Estimates for ideal, clean interfaces

cubic La(100)/Y2BiO2(103) interface by surrogate r2SCAN+rVV10 → work of separation 1.66 J/m²
P63/mmc Ru(10-10) on I41/a SrZnF4(101) by surrogate r2SCAN+rVV10 (remark: this method failed a lab check: work of separation) → work of separation 1.29 J/m²
Ba2PbO4(110)/LiCoO2(0001) interface by surrogate r2SCAN+rVV10 → work of separation 1.16 J/m²
Ir(111)/LaGa2(0001) interface by surrogate r2SCAN+rVV10 → work of separation 3.98 J/m²
Cr5B3(001)/Dy(10-10) interface by surrogate r2SCAN+rVV10 → work of separation 3.97 J/m²
CsBr(110)/KLaS2(10-14) interface by surrogate r2SCAN+rVV10 → work of separation 0.38 J/m²
Zn(0001) on TaSi2(11−21) (C40 structure) by surrogate r2SCAN+rVV10 (remark: this method has passed no lab check, and failed one on pairs that react) → work of separation 2.16 J/m²
TiSi2(001) [Fddd]/MgB2(0001) interface by surrogate r2SCAN+rVV10 → work of separation 4.43 J/m²
BaWO4(101) (scheelite structure) covered by Ti(0001) by surrogate r2SCAN+rVV10 (remark: this method failed a lab check: a work of adhesion's change between two substrates) → work of separation 1 J/m²
NbIr(110)/Tm(10-10) interface by surrogate r2SCAN+rVV10 → work of separation 3.83 J/m²
Cu3TaS4(110)/SiC(110) [F-43m] interface by surrogate r2SCAN+rVV10 → work of separation 1.39 J/m²
ScPt3(100)/tetragonal YSi2(001) interface by surrogate r2SCAN+rVV10 → work of separation 5.29 J/m²
LaYO3(100)/PtP2(100) interface by surrogate r2SCAN+rVV10 → work of separation 1.53 J/m²
YPd3(110)/VH2(110) interface by surrogate r2SCAN+rVV10 → work of separation 3.07 J/m²
Fd-3m Bi2Ru2O7(100) on Fm-3m KCl(100) by surrogate r2SCAN+rVV10 (remark: this method failed a lab check: work of separation) → work of separation 0.46 J/m²
BaSiN2(010)/Cu3TaSe4(110) interface by surrogate r2SCAN+rVV10 → work of separation 0.97 J/m²